ML-HSE06 predicts that In₃SbS₆ (P4₂/nmc) has a predicted VBM–CBM gap of 2.00 eV.